compound; symmetry; method; surface energy [J/m²]
InPtNb6 (211); Pm-3, cubic; ML-r²SCAN; 2.23